Estimates for ideal, clean interfaces

Crystal	Theory	Remark	Result
Pm-3m Ni3Si(110) on Pm-3m Sr3SnO(100)	surrogate r²SCAN+rVV10	-	work of separation per unit area 2.58 J/m2
Cr5B3(001)/BaWO4(001) interface	surrogate r²SCAN+rVV10	this method failed a lab check: work of separation	work of separation per unit area 1.86 J/m2
WB2(0001)/InAs(111)A interface	surrogate r²SCAN+rVV10	this method failed a lab check: work of separation	work of separation per unit area 2.89 J/m2
Li3Sb(110)/ZnSiAs2(110) interface	surrogate r²SCAN+rVV10	-	work of separation per unit area 1.01 J/m2
Mo(110)/AgGaS2(110) interface	surrogate r²SCAN+rVV10	this method failed a lab check: work of separation	work of separation per unit area 2.86 J/m2
Ru(10-10)/Nb4AlC3(0001) interface	surrogate r²SCAN+rVV10	-	work of separation per unit area 5.82 J/m2
TaSi2(10-10)/MgSe2(100) interface	surrogate r²SCAN+rVV10	this method failed a lab check: work of separation	work of separation per unit area 1.87 J/m2
hexagonal Co(0001)/MgPSe3(0001) interface	surrogate r²SCAN+rVV10	this method failed a lab check: work of separation	work of separation per unit area 1.39 J/m2
Nb2Se(001)/TiSb2(101) interface	surrogate r²SCAN+rVV10	-	work of separation per unit area 1.17 J/m2
InP(110)/Cu2CdGeTe4(001) interface	surrogate r²SCAN+rVV10	-	work of separation per unit area 0.58 J/m2
AuSn4(001)/NbAs(001) interface	surrogate r²SCAN+rVV10	-	work of separation per unit area 2.71 J/m2
TaC(100)/Ag(110) interface	surrogate r²SCAN+rVV10	-	work of separation per unit area 1.62 J/m2
Pm-3m Ti3AlN(100) on P63/mmc BaAgP(10-10)	surrogate r²SCAN+rVV10	this method failed a lab check: work of separation	work of separation per unit area 1.21 J/m2
I-4 Ti3Ge(101) on Pnnm Pd2B(101)	surrogate r²SCAN+rVV10	-	work of separation per unit area 3.6 J/m2
Ca2Ge(100)/ScPO4(110) interface	surrogate r²SCAN+rVV10	-	work of separation per unit area 0.8 J/m2
AlB2(10-12)/Pm(0001) interface	surrogate r²SCAN+rVV10	-	work of separation per unit area 3.21 J/m2
P63/mmc Pt2Si3(0001) on Pm-3m ZrIr3(100)	surrogate r²SCAN+rVV10	-	work of separation per unit area 5.09 J/m2
Rh(110)/NaCl(110) interface	surrogate r²SCAN+rVV10	this method failed a lab check: work of separation	work of separation per unit area 0.87 J/m2
I41/amd Mo2N(001) on P4/mbm V3B2(201)	surrogate r²SCAN+rVV10	-	work of separation per unit area 4.32 J/m2
V3Sb(111)/In(101) interface	surrogate r²SCAN+rVV10	-	work of separation per unit area 2.58 J/m2
Pm-3m TiRu(100) on P63/mmc WB2(10-12)	surrogate r²SCAN+rVV10	-	work of separation per unit area 5.19 J/m2
film of Au(001) on corundum-type Al2O3(0001)	surrogate r²SCAN+rVV10	this method failed a lab check: a work of adhesion's change between two substrates	interface separation energy 0.98 J/m2
TiN(100)/GeS(001) interface	surrogate r²SCAN+rVV10	this method failed a lab check: work of separation	work of separation per unit area 0.56 J/m2
Pt5Se4(001)/ZrMo2O8(001) interface	surrogate r²SCAN+rVV10	this method failed a lab check: work of separation	work of separation per unit area 0.42 J/m2